Calculated results with some random noise added

{"compound": "bixbyite In2O3", "space_group": "Ia-3", "system": "Zr_In-C_O associate", "method": "approximate HSE", "remark": "at or just beyond a band edge in HSE06", "(0/−1) CTL above the VBM [eV]": 2.73}
{"compound": "Si2N2O", "space_group": "Cmc21", "system": "F on O's site next to P on Si's site", "method": "approximate HSE", "(+1/0) CTL above the VBM [eV]": 2.44}